Output of a DFT surrogate (not first-principles results).

* As3Se2 in R-3m: ML-r2SCAN formation energy per atom 0.00 eV/atom
* RbK2NpBr6 in P21/c: ML-r²SCAN+U+rVV10 hole effective mass m_h* 32.1 m_0
* monolayer PdS2 in contact with RhTe2: ML-r²SCAN+rVV10 unrelaxed work of separation W_sep 0.32 J m-2
* monolayer MoSe2 covered by a-Sc0.7Si0.3O1.65: ML-r²SCAN with hybrid band edges (remark: a learned potential made the glass; this method failed a lab check) electron injection barrier 2.28 eV
* BeZnSi2As3P in C2: ML-r2SCAN (remark: without LO-TO splitting) highest phonon wavenumber at q = 0 (without LO–TO splitting) 534 cm⁻¹
* Cr2B in I4/mcm, B and Cr on each other's sites, charge: 0: ML-r2SCAN E_f (close antisite pair) 4.06 eV
* monolayer MoS2 in contact with As (0001): ML-r²SCAN+rVV10 unrelaxed work of separation W_sep 0.28 J m-2
* CsGeClF2 in P21/m: ML-r²SCAN and r²SCAN+rVV10 optical dielectric constant 2.74